Output of a DFT surrogate for known or invented materials:

With ML-r2SCAN meta-GGA, we obtain for the interface between Ni3Ir and a-Al2O3, with 7 interfacial O atoms per nm² (remark: a learned potential made the glass; this method failed a lab check) an effective workfunction Φ_eff of 6.01 eV.
Calculations on Ti3Au on amorphous Al2O3 with ML-r2SCAN meta-GGA (remark: a learned potential made the glass; this method failed a lab check) yield an effective workfunction Φ_eff of 3.84 eV.
Calculations on the interface between HfZr and a-Al2O3 with ML-r2SCAN meta-GGA (remark: a learned potential made the glass; this method failed a lab check) yield an effective workfunction Φ_eff of 3.69 eV.
With ML-r2SCAN meta-GGA, we obtain for largely disordered Ni3Ir on amorphous HfSiO4 with 4.5 O/nm² between them (remark: a learned potential made the glass; this method failed a lab check) an effective workfunction Φ_eff of 5.63 eV.
With ML-r2SCAN meta-GGA, we obtain for CdY on amorphous SiO2 (remark: a learned potential made the glass; this method failed a lab check) an effective workfunction Φ_eff of 3.34 eV.
Calculations on the interface between NiSc and a-ZrO2 with ML-r2SCAN meta-GGA (remark: a learned potential made the glass; this method failed a lab check) yield an effective workfunction Φ_eff of 3.62 eV.
With ML-r2SCAN meta-GGA, we obtain for Lu3Os on amorphous HfO2 with 7 O/nm² between them (remark: a learned potential made the glass; this method failed a lab check) an effective workfunction Φ_eff of 3.34 eV.
With ML-r2SCAN meta-GGA, we obtain for the interface between AuNi and a-HfO2, with 4.5 interfacial O atoms per nm² (remark: a learned potential made the glass; this method failed a lab check) an effective workfunction Φ_eff of 5.60 eV.
With ML-r2SCAN meta-GGA, we obtain for the interface between OsAl and a-ZrO2 (remark: a learned potential made the glass; this method failed a lab check) an effective workfunction Φ_eff of 3.90 eV.
With ML-r2SCAN meta-GGA, we obtain for the interface between Y3Pt and a-HfO2, with 7 interfacial O atoms per nm² (remark: a learned potential made the glass; this method failed a lab check) an effective workfunction Φ_eff of 3.34 eV.
Calculations on the interface between Hf3Ta and a-Al2O3 with ML-r2SCAN meta-GGA (remark: a learned potential made the glass; this method failed a lab check) yield an effective workfunction Φ_eff of 3.66 eV.
Calculations on the interface between crystalline AlN and a-ZrO2 with ML-r2SCAN meta-GGA (remark: a learned potential made the glass; this method failed a lab check) yield an effective workfunction Φ_eff of 3.69 eV.
With ML-r2SCAN meta-GGA, we obtain for the interface between crystalline Ta3NbN4 and a-HfO2, with 7 interfacial O atoms per nm² (remark: a learned potential made the glass; this method failed a lab check) an effective workfunction Φ_eff of 5.18 eV.
With ML-r2SCAN meta-GGA, we obtain for the interface between crystalline Ti3HfN4 and a-ZrO2, with 7 interfacial O atoms per nm² (remark: a learned potential made the glass; this method failed a lab check) an effective workfunction Φ_eff of 4.95 eV.
Calculations on largely disordered ScV on amorphous Al2O3 with ML-r2SCAN meta-GGA (remark: a learned potential made the glass; this method failed a lab check) yield an effective workfunction Φ_eff of 3.32 eV.
With ML-r2SCAN meta-GGA, we obtain for SbSr on amorphous ZrO2 (remark: a learned potential made the glass; this method failed a lab check) an effective workfunction Φ_eff of 3.65 eV.